ML estimates (not simulated directly).

ML-r2SCAN with HSE06's shift predicts that amorphous In14Al8Si78 (remark: a learned potential made the glass; this method failed a lab check) has an estimated Tauc gap of 1.21 eV.
ML-r2SCAN with HSE06's shift predicts that amorphous Si66Al17Y17 oxynitride with 23% N (remark: a learned potential made the glass; this method failed a lab check) has an estimated Tauc gap of 5.31 eV.
ML-r2SCAN with HSE06's shift gives La39Ge35S26 glass (remark: a learned potential made the glass; this method failed a lab check) an estimated Tauc gap of 1.93 eV.
ML-r2SCAN with HSE06's shift predicts that Ge18Te16Se27S39 glass (remark: a learned potential made the glass; this method failed a lab check) has an estimated Tauc gap of 1.46 eV.
ML-r2SCAN with HSE06's shift predicts that (B2O3)0.439(Nb2O5)0.346(Al2O3)0.084(ZnO)0.131 glass (remark: a learned potential made the glass; this method failed a lab check) has an estimated Tauc gap of 4.47 eV.
ML-r2SCAN with HSE06's shift predicts that (Y2O3)0.271(Al2O3)0.225(SiO2)0.45(La2O3)0.054 glass (remark: a learned potential made the glass; this method failed a lab check) has an estimated Tauc gap of 6.19 eV.
ML-r2SCAN with HSE06's shift predicts that Si0.76B0.24O0.882N0.665 glass (remark: a learned potential made the glass; this method failed a lab check) has an estimated Tauc gap of 5.20 eV.
ML-r2SCAN with HSE06's shift gives (TiO2)0.48(HfO2)0.32(SiO2)0.2 glass (remark: a learned potential made the glass; this method failed a lab check) an estimated Tauc gap of 4.28 eV.
ML-r2SCAN with HSE06's shift predicts that (SiO2)0.448(Nb2O5)0.212(TiO2)0.339 glass (remark: a learned potential made the glass; this method failed a lab check) has an estimated Tauc gap of 4.38 eV.
ML-r2SCAN with HSE06's shift gives B0.62Si0.38O1.426N0.176 glass (remark: a learned potential made the glass; this method failed a lab check) an estimated Tauc gap of 6.08 eV.
ML-r2SCAN with HSE06's shift predicts that Si5Sb59Te36 glass (remark: a learned potential made the glass; this method failed a lab check) has an estimated Tauc gap of 0.38 eV.
ML-r2SCAN with HSE06's shift gives Si0.64Al0.36O0.968N0.568 glass (remark: a learned potential made the glass; this method failed a lab check) an estimated Tauc gap of 5.38 eV.
ML-r2SCAN with HSE06's shift gives (HfO2)0.66(SrO)0.34 glass (remark: a learned potential made the glass; this method failed a lab check) an estimated Tauc gap of 5.49 eV.
ML-r2SCAN with HSE06's shift gives (HfO2)0.889(Y2O3)0.111 glass (remark: a learned potential made the glass; this method failed a lab check) an estimated Tauc gap of 5.50 eV.
ML-r2SCAN with HSE06's shift gives amorphous S43Zn36Ge21 oxide (remark: a learned potential made the glass; this method failed a lab check) an estimated Tauc gap of 4.99 eV.
ML-r2SCAN with HSE06's shift predicts that Hf0.46Si0.34Zr0.2O0.858N0.761 glass (remark: a learned potential made the glass; this method failed a lab check) has an estimated Tauc gap of 3.54 eV.